Compound  Symmetry  Functional  Predicted band gap [eV]
orthorhombic ZrCaCs2Se4  Fddd  ML-HSE  3.32
Ga3AsSe3  Cm  ML-HSE  1.25